Properties predicted by machine learning for known or invented materials:

[ML-r2SCAN+rVV10 with HSE06 band edges] fcc Pd(100)/orthorhombic MoO3(100) interface (remark: this method failed a lab check): Ec − EF at the interface = 0.27 eV